Learned estimates of DFT results for materials that may not exist (not first-principles results):

[ML-HSE06] ordered Ge0.25Si0.75O2 (space group P3_221, No. 154), N substitutional on O (remark: further charges may be stable): (+/0) donor level above the valence band = 1.20 eV
[ML-r²SCAN+rVV10 with HSE06 band edges] OsP2 (010) grown on SrBi2Ta2O9 (110): valence band discontinuity ΔEv (positive if higher in OsP2) = 2.01 eV
[ML-r2SCAN] YPd6Ge (space group P4/mmm): free-carrier plasma frequency = 3.59 eV
[ML-r²SCAN+rVV10] Ag4SeF (space group P21/m): heat of formation = -0.43 eV/atom